Neural-network predictions for known or invented materials (not first-principles results)

Calculations on the interface of Sr0.5Ca0.5Zr0.75Ti0.25O3 with LaAlxIn1−xO3 (x = 0.75) (substrate: GdScO3(001)) with an ML model of a dielectric-dependent hybrid with spin–orbit coupling (remark: this method failed a lab check) yield an electron barrier from the first layer into the second of 1.56 eV.

With ML-r2SCAN+rVV10 with HSE06 band edges, we obtain for Li on Cd's site in CsCdBr3 in P63/mmc (remark: further charges may be stable) a transition level above valence band (0/-1) of 1.06 eV.